Surrogate-model predictions for known or invented materials:

Ag7Pd3Ru (P3m1, trigonal) was studied in ML-r²SCAN, where its volume-normalised absorption cross-section of a small spherical particle in water over 700–1350 nm equals 3.68 μm²/μm³.
VFeCoPt (I-4m2, tetragonal) was studied in ML-r²SCAN, where its spin polarization at EF equals -58 %.
TaSe5 (P2_1/m, monoclinic) was studied in ML-r2SCAN+rVV10, where its CIELAB lightness equals 67.1.
BaAu3GaS4 (P4/nmm, tetragonal) was studied in ML-r2SCAN shifted to the HSE06 gap, where its direct absorption edge (α = 10 μm⁻¹) equals 3.24 eV.